Estimates from a network trained on simulations for real and hypothetical materials (not calculations)

At the ML-r²SCAN+rVV10 level, FeIn2LiMg2Te7 (P-1) (evaluated at temperature T = 300 K) shows a monoisotopic lattice thermal conductivity of 2.07 W m-1 K-1. According to ML-G0W0 with spin-orbit coupling, Te2Zn (Pa-3) has a predicted band gap Eg of 0.86 eV.